Estimates for ideal, clean interfaces

estimated r2SCAN+rVV10 gives hexagonal Hf(10$\bar{1}$0) on cubic TmAu(100) a work of separation of 3.29 J/m². estimated r2SCAN+rVV10 predicts that hexagonal NbSe$_2$(0001) on TiSi$_2$(010) (Cmcm) has a work of separation of 1.89 J/m².